Output of a DFT surrogate (not first-principles results).

Calculations on Ti0.45Nb0.32Ge0.23Ox glass with ML-r2SCAN+rVV10 (remark: a learned potential made the glass) yield a density of 4.09 g/cm³.
With an ML model of a learned potential, we obtain for Sr0.38Al0.33Ta0.17Si0.12Ox glass a density of 4.46 g/cm³.
Calculations on Ti3Pt5 on Si(001), with segregated Sr with ML-r2SCAN with HSE06 band edges (remark: this method failed a lab check) yield an electron barrier of 0.43 eV.
With ML-r²SCAN, we obtain for LiSc3Ir4O16 (space group P21/c) a predicted band gap of 0.00 eV.
With ML-r²SCAN, we obtain for Te in the Ru matrix (T = 650 K) a free energy of segregation to grain boundaries of -1.01 eV.
With ML-r²SCAN, we obtain for AuVTeS6 (space group P-62m) a plasma frequency of 0.40 eV.
With ML-r²SCAN, we obtain for Al4B6O15 (space group R3) a hole mass of 5.8 m_e.
Calculations on chromium diphosphide (space group P63/mmc) with ML-r2SCAN, quasi-harmonic to first order yield a mean linear thermal expansion at 300 K by r2SCAN of 6.5 10⁻⁶/K.
With ML-r²SCAN, we obtain for Ni6Fe3S8 (space group R3m) a mean linear thermal expansion at 300 K of 10.6 ppm/K.
With ML-r2SCAN with HSE06 band edges, we obtain for Pr on Zn's site in Zn2BeO3 (space group Imm2) (remark: further charges may be stable; 4f levels left out) a transition level above valence band (+1/0) of 3.53 eV.
Calculations on ThN2 (space group P6/mmm) with ML-r2SCAN+rVV10 yield a predicted band gap of 0.00 eV.
With ML-r²SCAN, we obtain for Rb2TlAlO4 (space group I-4) a formation energy of -1.91 eV per atom.